These notes report only estimates from a machine-learned model of what the named methods would give, not calculations or measurements. Some random noise has been added.

Estimated solute segregation energy (energy with the dopant at its preferred interface site less that with it in the semiconductor) for an interstitial Sc atom sitting between the Sc film and the SiGe(110) surface (remark: an idealized interface) (ML-r2SCAN): -2.61 eV.
ML-r2SCAN | a single Au interstitial at an interface site in the amorphous Al0.6Ti0.4O1.7/Si(001) stack (remark: an idealized interface; a learned potential made the glass) | minimum segregation energy (interface minus semiconductor interior, at the most favourable site) | -1.61 eV
The ML-HSE06 result for the binding energy (separated minus paired, all defects neutral) of the Br-on-Ge substitution directly beside the Cu interstitial in SiGe, ordered as zinc blende (the real alloy is random) is 2.08 eV.
ML-r2SCAN puts the relaxed work of adhesion for the Pd(111)/wurtzite-type ZnO(10-10) boundary decorated with 9.0 atoms/nm² of Cl (remark: not checked against measurements) at 0.4 J/m2.
The entry for the N_i defect directly beside one Ag atom in an interstitial position in CeO2 records the ML-HSE06 binding energy (energy released when two neutral defects form a neutral pair) as 2.1 eV.
In ML-r2SCAN, the relaxed separation work (lower of the values for leaving the impurity on the film or on the substrate) associated with the CuPd(110)/rutile-type GeO2(110) stack with 5.6 atoms/nm² of O between the layers (remark: not checked against measurements) is 0.8 J/m2.
With ML-HSE06, the complex binding energy (sum of the two neutral formation energies minus that of the neutral pair) for Na at a site normally held by Zn paired with the N interstitial at nearest-neighbour distance in wurtzite ZnO is about 1.2 eV.
Within ML-r2SCAN, the segregation energy per dopant atom for the NiSi/Ge(110) heterointerface hosting an interstitial Mn atom (remark: an idealized interface) comes to -2.7 eV.
Turning to GeO2 (P3121) with the Sb_O substitutional defect sitting right next to an extra B atom between lattice sites, the ML-HSE06 binding energy (separated minus paired, all defects neutral) amounts to 3.54 eV.
[ML-HSE06] The pair dissociation energy (energy needed to split the neutral pair into isolated neutral defects) for interstitial Ti and an extra Zn atom between lattice sites on neighbouring sites in Cu2O (Pn-3m) is 1.0 eV.
Turning to a layer of In(101) on a substrate of HfO2(001) (tetragonal zirconia structure) with 2.1e14 F atoms per square centimetre sandwiched between them (remark: not checked against measurements), the ML-r2SCAN relaxed interfacial work of separation amounts to 0.7 J/m2.
